Estimates for ideal, clean interfaces

ML-estimated r2SCAN+rVV10 run on AlSb(111)A (F-43m) with a Mg4Ta2O9(0001) (P-3c1) overlayer finished: work of separation = 0.93 J m-2